ML-r2SCAN+rVV10 predicts that amorphous Ta76In14Ga10 oxide (remark: a learned potential made the glass) has a formation energy E_f of -2.83 eV atom⁻¹.
ML-DFT-r2SCAN predicts that the (11-22) surface of Zr2VFe3 (P63/mmc) has a surface energy γ of 2.28 J/m2.
ML-r2SCAN+rVV10 gives Imma MgB7(011) on Pm-3m NbRh3(111) (remark: this method failed a lab check) a work of separation of 4.33 J/m2.
ML-DFT-r2SCAN gives the (010) surface plane of CaPb2Bi2 (#29) an electron work function of 3.72 eV.
ML-DFT-r2SCAN predicts that SrScAl2CuTe6 (#15) has an electronic dielectric permittivity εel (r2SCAN meta-GGA) of 8.2.
ML-DFT-r2SCAN gives Y2Cu3Sr (#69) a bare plasma frequency ωpl of 3.40 eV.
ML-r2SCAN+rVV10 with HSE06 band edges predicts that the CsAuCl3(100)/YNiBi(110) heterojunction has a valence band offset Ev(film) − Ev(substrate) of -0.89 eV.
ML-DFT-r2SCAN gives Lu and V on each other's sites in LuVO4 (I41/amd) (charge: 0) a close anti-site pair energy of 6.52 eV.
ML-r2SCAN with HSE06 band edges predicts that Hg vacancy in AgHg2InS4 (Pmn21) (in the growth that favours it most) (remark: further charges may be stable) has a ΔHf (EF = E_VBM + Eg/2) of 1.68 eV.
ML-r2SCAN+rVV10 with HSE06 band edges predicts that Li(110) on Zr-ended CaZrO3(010) (orthorhombic perovskite structure) has an n-SBH of 0.81 eV.
ML-DFT-r2SCAN gives the (101) surface plane of BeTiN2 (#122) (from the bulk band edges) an E_vac − E_VBM of 5.96 eV.
ML-r2SCAN+U gives Al3GaMo9S12O12 (C2) (at 300 K) a lattice contribution to thermal conductivity in the isotopically pure limit of 19.7 W m⁻¹ K⁻¹.